Surrogate-model predictions

Formula	Method	Remark	W$_{sep}$ [J/m^2]
V$_{2}$C(111) [Pbcn]/HoRh(100) [Pm$\bar{3}$m] interface	ML-estimated r2SCAN+rVV10	-	4.45
Al(001)/Sc-ended aluminium diboride-structured ScB$_{2}$(11$\bar{2}$1)	ML-estimated r2SCAN+rVV10	this method has passed no lab check, and failed one on pairs that react	2.09
NiSb(0001) [P6$_{3}$/mmc]/InSb(110) [F$\bar{4}$3m] interface	ML-estimated r2SCAN+rVV10	this method failed a lab check: work of separation	1.85
HfTe$_{5}$(010) [Cmcm]/Ag(111) [Fm$\bar{3}$m] interface	ML-estimated r2SCAN+rVV10	-	0.66
Fm-3m KF(100) on Fd-3m CoAl2O4(100)	ML-estimated r2SCAN+rVV10	-	0.83
TaN(10$\bar{1}$1) [P$\bar{6}$2m]/RbNdO$_{2}$(10$\bar{1}$4) [R$\bar{3}$m] interface	ML-estimated r2SCAN+rVV10	this method failed a lab check: work of separation	1.11
TaO$_{2}$(110) [P4$_{2}$/mnm]/Au(100) [Fm$\bar{3}$m] interface	ML-estimated r2SCAN+rVV10	-	1.41
RuO$_{2}$(100) [P4$_{2}$/mnm]/MoTe$_{2}$(0001) [P6$_{3}$/mmc] interface	ML-estimated r2SCAN+rVV10	this method failed a lab check: work of separation	0.41
W(100) [Im$\bar{3}$m]/NiSi$_{2}$(110) [Fm$\bar{3}$m] interface	ML-estimated r2SCAN+rVV10	-	4.44
Cu$_{3}$Sn(001) [Pmmn]/ZnS(100) [F$\bar{4}$3m] interface	ML-estimated r2SCAN+rVV10	this method failed a lab check: work of separation	0.89
I41md TaP(001) on P63/mcm Sc5Ge3(0001)	ML-estimated r2SCAN+rVV10	-	3.32
MgCu$_{2}$(100) [Fd$\bar{3}$m]/HfS$_{3}$(001) [P2$_{1}$/m] interface	ML-estimated r2SCAN+rVV10	this method failed a lab check: work of separation	1.21
HfTe$_{5}$(010) [Cmcm]/TlBiS$_{2}$(0001) [R$\bar{3}$m] interface	ML-estimated r2SCAN+rVV10	this method failed a lab check: work of separation	0.31
TiIr$_{3}$(100) [Pm$\bar{3}$m]/PbSb$_{2}$O$_{6}$(10$\bar{1}$2) [P$\bar{3}$1m] interface	ML-estimated r2SCAN+rVV10	this method failed a lab check: work of separation	2.96
BaNbO$_{3}$(100) [Pm$\bar{3}$m]/In(001) [I4/mmm] interface	ML-estimated r2SCAN+rVV10	-	0.96
Na(110)/TaN-ended ε-Fe2N-structured Ta$_{2}$N(11$\bar{2}$1)	ML-estimated r2SCAN+rVV10	this method has passed no lab check, and failed one on pairs that react	1.2